Approximate values from a learned model for known or invented materials (not first-principles results).

Pa$_2$RuAu$_3$ (space group P6/mmm) was studied in ML-DFT (r2SCAN), where its abs(P(E$_F$)) equals 4.0 %.